Ti$_3$InN (100) on a CuAl (10-1) substrate by ML-r2SCAN+rVV10 (remark: this method failed a lab check) → work of separation (WoS) 3.1 J m-2
YP (100) on a TaNi$_3$ (010) substrate by ML-r2SCAN+rVV10 (remark: this method failed a lab check) → work of separation (WoS) 3.0 J m-2
Sn (110) on a GaAs (111)A substrate, fit 3 by ML-r2SCAN+rVV10 (remark: this method failed a lab check) → work of separation (WoS) 1.1 J m-2
SnO (001) on a Ti$_2$GaN (10-11) substrate by ML-r2SCAN+rVV10 (remark: this method failed a lab check) → work of separation (WoS) 1.2 J m-2